Estimates, from a fitted model

Take the ML-estimated polycrystalline bulk modulus of La2Pd2O7 to be 170 gigapascals. Take the ML-estimated polycrystalline bulk modulus of YbP1.6As0.4H4NO7 to be 51 gigapascals. Take the ML-estimated polycrystalline bulk modulus of SrCo2Si9 to be 110 gigapascals. Take the ML-estimated polycrystalline bulk modulus of rhombohedral Ca7Se12 [#148] to be 35 gigapascals. Take the ML-estimated polycrystalline bulk modulus of SnTa2N to be 270 gigapascals. Take the ML-estimated polycrystalline bulk modulus of orthorhombic HLa2NaO3 [#71] to be 90 gigapascals. Take the ML-estimated polycrystalline bulk modulus of TbGe4Pd6 to be 140 gigapascals. Take the ML-estimated polycrystalline bulk modulus of HgP2Br10Cl to be 11 gigapascals.